# A fitted model's guesses for known or invented materials

[ML-r2SCAN with HSE06 band edges] Hf3ZrO8 (space group I-42m), Al_Zr defect, Δμ at the growth limit of lowest defect ΔHf (remark: further charges may be stable): formation energy with Fermi level at valence band top (charge +1) = 0.9 eV
[ML-r2SCAN+rVV10] C4H12Cl4MnN (space group P21/m): electron mass (along c) = 6 m_e
[ML-r2SCAN+rVV10] Fm-3m ScS(100) on Cmc21 Ge2ON2(110): shortest distance across = 2.0 Å
[ML-r2SCAN] In5MgAl4 (space group P4/mmm): absorption of a small sphere in water (400 to 700 nm) = 2.8 μm²/μm³
[ML-r2SCAN] Pd6GaSn (space group P-6m2): unscreened plasma energy of free electrons = 4.0 eV
[ML-r2SCAN+rVV10] NaLuCaSe3 (space group Cmcm): magnetic moment = 0.00 μB/atom
[ML-r2SCAN] Fe21SiPt16 (space group I-43m): cohesive energy = 5.4 eV/atom
[ML-r2SCAN] Al8BC5 (space group R-3m): density = 2.8 g/cm³